EuCl3 (C2/m) was studied in ML-r2SCAN+U+rVV10 shifted to the HSE06 gap, where its Abbe's number equals 7.1.